LiKSe [No. 129] | ML-r2SCAN+rVV10 | average lattice thermal conductivity κ_L at 300 K without isotope scattering (Boltzmann transport equation, r2SCAN): 3.5 W/(m·K)
Au(111) in contact with B-terminated Mo₂B(001) (CuAl2 type) | ML-r2SCAN+rVV10 (remark: this method failed a lab check) | interface separation energy: 2.71 J/m²